A fitted model's guesses for real and hypothetical materials (not simulated directly)

Calculations on SSe3Te4Ti4 (P-31m, #162) with ML-r2SCAN+rVV10 yield a resistivity–mean free path product (ρλ) of 52.0 ×10⁻¹⁶ Ω m². Calculations on Ba2CuMg3Sn4 (P-4m2, #115) with ML-DFT-r2SCAN yield a resistivity–mean free path product (ρλ) of 25.3 ×10⁻¹⁶ Ω m². With ML-DFT-r2SCAN, we obtain for InMgSr4 (C2/m, #12) a resistivity–mean free path product (ρλ) of 29.7 ×10⁻¹⁶ Ω m². With ML-DFT-r2SCAN, we obtain for Ba8In (I4/mmm, #139) a resistivity–mean free path product (ρλ) of 51.6 ×10⁻¹⁶ Ω m². Calculations on Ce7Nd (C2/m, #12) with ML-DFT-r2SCAN yield a resistivity–mean free path product (ρλ) of 15.5 ×10⁻¹⁶ Ω m². With ML-DFT-r2SCAN, we obtain for AuCa7Pt4 (Cm, #8) a resistivity–mean free path product (ρλ) of 31.5 ×10⁻¹⁶ Ω m². With ML-DFT-r2SCAN, we obtain for As3La10Sb9Sn3Tm15 (P1, #1) a resistivity–mean free path product (ρλ) of 39.6 ×10⁻¹⁶ Ω m². Calculations on Cu6Ge5VY2 (P63/mmc, #194) with ML-DFT-r2SCAN yield a resistivity–mean free path product (ρλ) of 32.5 ×10⁻¹⁶ Ω m².